{"formula": "interface of In0.4375Ga0.5625P with In0.8125Al0.1875P, strained to GaAs (001)", "xc": "ML-HSE06 + SOC", "remark": "this method failed a lab check", "conduction band offset of the second layer with respect to the first layer [eV]": -0.08}
{"formula": "InP/In0.25Al0.1875Ga0.5625Sb on InAs(110)", "xc": "ML-HSE06 + SOC", "remark": "this method failed a lab check", "conduction band offset of the second layer with respect to the first layer [eV]": 0.77}
{"formula": "interface of Si0.9375Ge0.0625 with Ge0.9375Sn0.0625, strained to InP (001)", "xc": "ML-HSE06 + SOC", "remark": "this method failed a lab check", "conduction band offset of the second layer with respect to the first layer [eV]": 0.35}
{"formula": "interface of In0.625Ga0.375As0.375P0.625 with In0.4375Al0.125Ga0.4375P, strained to AlAs0.125P0.875 (110)", "xc": "ML-HSE06 + SOC", "remark": "this method failed a lab check", "conduction band offset of the second layer with respect to the first layer [eV]": 0.30}
{"formula": "In0.25Al0.625Ga0.125Sb/CdTe on InSb(001)", "xc": "ML-HSE06 + SOC", "remark": "this method failed a lab check", "conduction band offset of the second layer with respect to the first layer [eV]": -0.19}
{"formula": "interface of Ge0.9375Sn0.0625 with ZnSe0.5625Te0.4375, strained to Si0.0625Ge0.9375 (001)", "xc": "ML-HSE06 + SOC", "remark": "this method failed a lab check", "conduction band offset of the second layer with respect to the first layer [eV]": 0.40}
{"formula": "interface of Si0.5625Ge0.4375 with AlAs0.6875P0.3125, strained to Si (110)", "xc": "ML-HSE06 + SOC", "remark": "this method failed a lab check", "conduction band offset of the second layer with respect to the first layer [eV]": -0.15}
{"formula": "interface of In0.6875Ga0.3125As0.8125P0.1875 with GaAs0.3125P0.4375Sb0.25, strained to AlP (001)", "xc": "ML-HSE06 + SOC", "remark": "this method failed a lab check", "conduction band offset of the second layer with respect to the first layer [eV]": 0.55}
{"formula": "interface of In0.375Ga0.625As0.8125Sb0.1875 with In0.625Ga0.375As0.8125P0.1875, strained to InP (001)", "xc": "ML-HSE06 + SOC", "remark": "this method failed a lab check", "conduction band offset of the second layer with respect to the first layer [eV]": -0.05}
{"formula": "interface of germanium with Al0.0625Ga0.9375As0.8125Sb0.1875, strained to GaAs (001)", "xc": "ML-HSE06 + SOC", "remark": "this method failed a lab check", "conduction band offset of the second layer with respect to the first layer [eV]": 0.04}
{"formula": "interface of CdS0.375Se0.5625Te0.0625 with In0.5Al0.3125Ga0.1875As, strained to InP (001)", "xc": "ML-HSE06 + SOC", "remark": "this method failed a lab check", "conduction band offset of the second layer with respect to the first layer [eV]": 0.35}
{"formula": "interface of gallium arsenide with Al0.125Ga0.875N, strained to GaN (0001)", "xc": "ML-HSE06 + SOC", "remark": "this method failed a lab check", "conduction band offset of the second layer with respect to the first layer [eV]": 0.25}